Surrogate-model predictions

- Bi (0001) on a ZrSi<sub>2</sub> (001) substrate: ML-predicted r2SCAN+rVV10 (remark: this method has passed no lab check, and failed one on pairs that react) work of separation 0.79 J/m²
- film of Sr<sub>3</sub>SiO (010) on CaMoO<sub>4</sub> (001): ML-predicted r2SCAN+rVV10 work of separation 1 J/m²